{"compound": "single-layer GeS/Fe(110)", "method": "ML-r2SCAN+rVV10", "unrelaxed work of separation [J/m²]": 3.3}
{"compound": "monolayer α-In2Se3 (tetrahedral In down) on Mg(0001)", "method": "ML-r2SCAN+rVV10", "unrelaxed work of separation [J/m²]": 1.0}
{"compound": "single-layer GeS/Ir(100)", "method": "ML-r2SCAN+rVV10", "unrelaxed work of separation [J/m²]": 3.5}
{"compound": "single-layer ZrNCl/Ag(110)", "method": "ML-r2SCAN+rVV10", "unrelaxed work of separation [J/m²]": 0.5}
{"compound": "monolayer SnSe on Re(0001)", "method": "ML-r2SCAN+rVV10", "unrelaxed work of separation [J/m²]": 2.7}
{"compound": "single-layer WSSe (Se side down)/Rh(110)", "method": "ML-r2SCAN+rVV10", "unrelaxed work of separation [J/m²]": 1.4}
{"compound": "monolayer GaS on AuIn2(111)", "method": "ML-r2SCAN+rVV10", "unrelaxed work of separation [J/m²]": 0.3}
{"compound": "single-layer SnSe₂/NbN(100)", "method": "ML-r2SCAN+rVV10", "unrelaxed work of separation [J/m²]": 2.3}
{"compound": "single-layer HfSe₂/Ca₂N", "method": "ML-r2SCAN+rVV10", "unrelaxed work of separation [J/m²]": 1.8}
{"compound": "monolayer SnSe on 1T-TaSe2", "method": "ML-r2SCAN+rVV10", "unrelaxed work of separation [J/m²]": 0.4}
{"compound": "single-layer GaS/ZrSiTe", "method": "ML-r2SCAN+rVV10", "unrelaxed work of separation [J/m²]": 0.2}
{"compound": "single-layer MoS₂/W(100)", "method": "ML-r2SCAN+rVV10", "unrelaxed work of separation [J/m²]": 2.8}